Estimated by a model fitted to DFT

When Ag on Zn's site next to Ba on Zn's site in zinc-blende ZnSe [F-43m] is calculated with surrogate HSE06 (remark: shallow levels aren't counted), the energy of the +1/0 transition below the conduction band bottom is 2.34 eV.
We ran ML-predicted HSE06 on a complex of K replacing a Hf atom and an O atom at an interstitial site in monoclinic HfO2 (remark: shallow levels aren't counted) and found that its energy of the 0/-1 transition below the conduction band bottom is 4.44 eV.
We ran estimated HSE06 on As on O's site next to Ti on Al's site in α-Al2O3 [R-3c] (remark: shallow levels aren't counted) and found that its distance of the +2/+1 level below the conduction band is 6 eV.